Estimates, from a fitted model

ML-estimated energy gap [electron volts]
BaGa3.6In0.4Te7, 1.35
SrKPSe4, 2.76
Cs2Cd0.1Hg5.9S7, 1.62
Ge2C2O7 (No. 227), 5.66
CsYP2H2O8, 7.44
Li2MnCdGe2C2, 1.10
Ca8SiSnP4O22, 5.94
InSb0.52P0.48, 0.56
Al0.95Ga0.05As0.76Sb0.24, 1.74
CaMnH6.3F2.7, 5.25
Sb4ClBr3O4, 2.90
GeSnGa2Se6, 1.74
Mg2SbN3, 2.76
InSb2Se4Cl, 1.37
Fe2BiP3O12, 2.41
Sr5(In2I5)2, 2.72